These notes report only estimates from a machine-learned model of what the named methods would give, not calculations or measurements. Some random noise has been added.

The ML-HSE06 value of the binding energy (neutral pair relative to its separate neutral parts, positive if bound) for substitutional F directly beside the La-on-Si substitution in silicon is 3.8 eV.
Applied to the vacancy-dopant cluster Be3V in Ge (Fd-3m) with a single Li interstitial attached, ML-HSE06 gives the sequential binding energy (energy with which the preformed neutral cluster holds one further neutral interstitial) as 1.6 eV.
The ML-HSE06 value of the complex binding energy (sum of the two neutral formation energies minus that of the neutral pair) for substitutional In and a single Hf atom replacing Si on neighbouring sites in silicon is 0.9 eV.
For reference, the ML-HSE06 trapping energy (energy released when the neutral cluster binds one more neutral interstitial) for Ta at an interstitial site attached to a vacancy decorated with two Al on adjacent substitutional sites in Ge (Fd-3m) is 2.40 eV.
We consider the nearest-neighbour pair of an extra Zn atom between lattice sites and the Na_i defect in germanium, for which the ML-HSE06 neutral-pair binding energy is 0.9 eV.
Note that the ML-HSE06 neutral-state binding energy for vanadium at a site normally held by Si with one Hf atom in an interstitial position as its nearest neighbour in SiGe is 1.4 eV.
Question: For the 1NN complex of a single Zn interstitial with substitutional Pd on the Ge site in SiGe (F-43m), what is the neutral complex binding energy in ML-HSE06? Answer: 2.0 eV.
Turning to an interstitial Cr atom paired with Na substituting for Ge at nearest-neighbour distance in SiGe, ordered as zinc blende (the real alloy is random), the ML-HSE06 pair binding energy (neutral charge states, negative if unbound) amounts to 2.4 eV.
Result for the vacancy-dopant cluster NInV in Ge, ML-HSE06 level, total binding energy (fully separated minus clustered, neutral charge states throughout): about 2.70 eV.
ML-HSE06 | an extra Cl atom between lattice sites attached to a dopant-vacancy complex of composition Ga2V in silicon | capture energy (drop in energy on adding one neutral interstitial to the neutral cluster) | 4.55 eV
With exchange and correlation described by ML-HSE06, the overall binding energy for a monovacancy with one P and one Mg substituted in its first shell in Ge (Fd-3m) (remark: all defects neutral) is about 4.0 eV.
